| Compound | Symmetry | Functional | Refractive index |
|---|---|---|---|
| Sm2MnTiO6 | P2_1/c | ML-r2SCAN+U and HSE06 | 2.17 |